A machine-learned model estimated all of the following values to approximate the stated functional; they are not calculations or measurements. Some random noise has been added.

Our estimated r2SCAN meta-GGA estimate of the interface segregation energy for one Zn atom in an interstitial position at the interface of Si(110) with an overlayer of ScCo (relaxed from COD 1523971) (remark: an idealized interface) is -2.50 eV.
[estimated r2SCAN meta-GGA] The interfacial segregation energy (energy at the preferred interface site, taking the semiconductor interior as zero) for the PtGe/Si(001) heterointerface hosting Sb on the Si sublattice (remark: an idealized interface) is about -1.0 eV.
The estimated r2SCAN meta-GGA functional places the segregation energy (energy change on moving the dopant from inside the semiconductor to its most stable interface site) for the Ti/Ge(110) heterointerface hosting N substituting for Ge (remark: an idealized interface) at -3.8 eV.
Turning to the Cr_i defect at an interface site in the amorphous Nb2O5/Si(001) stack (remark: an idealized interface; a learned potential made the glass), the estimated r2SCAN meta-GGA segregation energy (final minus initial energy as the dopant leaves the semiconductor interior for the best interface site) amounts to 0.1 eV.
For F at an interstitial site at the interface between Nb (bcc) and Si(001) (remark: an idealized interface), the estimated r2SCAN meta-GGA minimum segregation energy (interface minus semiconductor interior, at the most favourable site) is -1.4 eV.
This section concerns interstitial Pd at the Ge(001) face beneath a layer of VRh3 (relaxed from COD 1523066) (remark: an idealized interface), whose interfacial segregation energy in estimated r2SCAN meta-GGA is about -1.9 eV.
The estimated r2SCAN meta-GGA number for the minimum segregation energy (interface minus semiconductor interior, at the most favourable site) of one Sn atom in place of a host Si atom at the amorphous Ta0.8Zr0.2O2.4/SiGe3(001) interface (remark: an idealized interface; a learned potential made the glass) is -0.7 eV.
Estimated r2SCAN meta-GGA puts the segregation energy (energy change on moving the dopant from inside the semiconductor to its most stable interface site) for one Ag atom in an interstitial position where Tl (hcp) meets Ge(110) (remark: an idealized interface) at -2.3 eV.
This section concerns C at an interstitial site at the interface that SiGe(110) forms with SrSi (relaxed from COD 1538529) (remark: an idealized interface), whose segregation energy (minimum dopant energy over interface sites minus its energy within the semiconductor) in estimated r2SCAN meta-GGA is -1.55 eV.
Entry for one Cr atom in an interstitial position in the interfacial region of Fe3Si/SiGe(110) (remark: an idealized interface): estimated r2SCAN meta-GGA segregation energy per atom (most stable interface position minus a position inside the semiconductor) = about -3.0 eV.
With the estimated r2SCAN meta-GGA functional, the minimum segregation energy (interface minus semiconductor interior, at the most favourable site) for a substitutional Bi atom placed at the Gd-on-Si(001) interface (remark: an idealized interface) works out to about -1.91 eV.
Estimated r2SCAN meta-GGA segregation energy (dopant energy at the best interface site minus that inside the semiconductor) for Zn at a site normally held by Ge placed at the amorphous Tm0.9Zn0.1O1.45-on-Ge(001) interface (remark: an idealized interface; a learned potential made the glass): -0.1 eV.
Our estimated r2SCAN meta-GGA estimate of the interface segregation energy (lowest-energy interface site minus semiconductor bulk site) for interstitial Ru at the buried interface of amorphous Ta0.8B0.2O2.3-covered Si3Ge(001) (remark: an idealized interface; a learned potential made the glass) is about -0.6 eV.
The predicted interfacial segregation energy for the Al-on-Si substitution where amorphous TixSi1−xO2 (x = 0.8) meets SiGe(001) (remark: an idealized interface; a learned potential made the glass), using estimated r2SCAN meta-GGA, is -0.9 eV.
